| Crystal | Space group | Theory | E_coh [eV per atom] |
|---|---|---|---|
| Ni3KSb3O8F6 | C2/c | ML-r²SCAN | 4.31 |